Values estimated by a neural network for possibly hypothetical materials (not first-principles results).

crystal & method & remark & density [g/cm³] \\
\hline
Ge0.3Te0.29Se0.22As0.19 glass & ML-r2SCAN+rVV10 & a learned potential made the glass & 4.95 \\
amorphous Zr46P38Ta16 & ML-r²SCAN & a learned potential made the glass & 7.41 \\
Te0.43Se0.35Sb0.22 glass & ML-r2SCAN+rVV10 & a learned potential made the glass & 5.48 \\
germanium silicon oxynitride glass (Ge0.56Si0.44O0.068N1.288) & ML-r2SCAN+rVV10 & a learned potential made the glass & 4.07 \\
Ni0.49Se0.36Si0.15 glass & ML-r2SCAN+rVV10 & a learned potential made the glass & 5.95 \\
Se0.56In0.44 glass & ML-r2SCAN+rVV10 & a learned potential made the glass & 5.68 \\
amorphous In39Hf35Ag19Al7 oxide & ML-r2SCAN+rVV10 & a learned potential made the glass & 7.86 \\
amorphous Si53Na26Ti21 oxide & ML-r2SCAN+rVV10 & a learned potential made the glass & 2.59 \\